amorphous lanthanum hafnium zirconium tin oxide (Hf/(La+Hf+Zr+Sn) = 0.31, Zr/(La+Hf+Zr+Sn) = 0.27, Sn/(La+Hf+Zr+Sn) = 0.11) by ML-r²SCAN+rVV10 (remark: a learned potential made the glass) -> ΔEf -3.5 eV atom⁻¹